# Properties predicted by machine learning (not simulated directly)

When IrScTc2O6 [C2/m] is calculated with ML-DFT (r2SCAN), the Drude plasma energy ħΩ_p is 2.03 eV.
When In2CuY4 [P-62m] is calculated with ML-DFT (r2SCAN), the Drude plasma energy ħΩ_p is 2.59 eV.
We ran ML-DFT (r2SCAN) on Ga3In8Al3TiMgSr4 [Pm] and found that its Drude plasma energy ħΩ_p is 3.09 eV.
We ran ML-DFT (r2SCAN) on Sr2Si3AgAl4 [P-4m2] and found that its Drude plasma energy ħΩ_p is 4.22 eV.
When Ga9Ag2Mg3 [P3m1] is calculated with ML-DFT (r2SCAN), the Drude plasma energy ħΩ_p is 5.50 eV.
We ran ML-DFT (r2SCAN) on GaRuNiTi [F-43m] and found that its Drude plasma energy ħΩ_p is 3.70 eV.
We ran ML-DFT (r2SCAN) on YLa5Ge2BF8 [P4/mbm] and found that its Drude plasma energy ħΩ_p is 2.02 eV.
We ran ML-r2SCAN, from the Fermi surface on ordered PdIn0.2Al0.8 [P4/mmm] and found that its average plasma frequency ωp is 7.31 eV.
We ran ML-DFT (r2SCAN) on GaCo3Sb2 [P6/mmm] and found that its Drude plasma energy ħΩ_p is 3.31 eV.
We ran ML-DFT (r2SCAN) on PtZnCaRaO6 [Cmmm] and found that its Drude plasma energy ħΩ_p is 1.27 eV.
When Cu3Zr3Tm7SbTe11 [C222_1] is calculated with ML-DFT (r2SCAN), the Drude plasma energy ħΩ_p is 2.12 eV.
When ordered LaMg0.5Zn0.5 [P4/mmm] is calculated with ML-DFT (r2SCAN), the Drude plasma energy ħΩ_p is 3.39 eV.